Values estimated by a neural network for known or invented materials.

ML-r2SCAN run on CdTe(001) with a VIr overlayer finished: interface energy = 1.40 J/m²
ML-HSE06 run on monoclinic GaAl2Sb3 (space group Cc, No. 9), Zn-for-Ga substitution (remark: further charges may be stable) finished: transition level above valence band (0/-1) = 0.01 eV
an ML model of a dielectric-dependent hybrid+SOC run on β-Al1.25In0.5Ga0.25O3/β-Al0.5In0.5GaO3 on β-Al1.5In0.25Ga0.25O3(001) (remark: this method failed a lab check) finished: electron barrier from the first layer into the second = -0.47 eV
ML-r2SCAN+rVV10 run on cubic YSb(100) deposited on orthorhombic InGaN2(110) [wurtzite (10-10)] (remark: this method failed a lab check) finished: work of separation = 1.34 J/m²
ML-r2SCAN run on monoclinic La5O4(SeO3)2Br3(5 1 -2) slab (space group C2/m, No. 12) finished: surface energy = 0.47 J/m2
ML-r2SCAN run on orthorhombic Tl3TaSe4(0 1 0) slab (space group Pnma, No. 62) finished: ionization energy = 5.38 eV
ML-r2SCAN run on tetragonal HfIn2Ti2 (space group P4/mbm, No. 127) finished: energy of formation = -0.14 eV/atom
ML-HSE06 run on tetragonal SrWO4 (space group I4_1/a, No. 88), W self-interstitial (remark: further charges may be stable) finished: transition level above valence band (+1/0) = 4.16 eV
ML-r2SCAN run on TiInBi (space group Fddd) finished: energy of formation = -0.13 eV/atom
ML-r2SCAN+rVV10 with HSE06 band edges run on monoclinic CaLaAgTe3 (space group P2_1/m, No. 11), F-for-Te substitution, in the growth that favours it most (remark: further charges may be stable) finished: formation energy with Fermi level in mid gap = 1.82 eV
ML-r2SCAN with HSE06's shift run on a-YSiHfOx (Y:Si:Hf = 68:18:14) (remark: a learned potential made the glass; this method failed a lab check) finished: predicted Tauc gap = 5.65 eV
ML-r2SCAN with HSE06 band edges run on AlGaN2(0001) with a Fe3Si overlayer (remark: this method failed a lab check) finished: electron barrier = 1.85 eV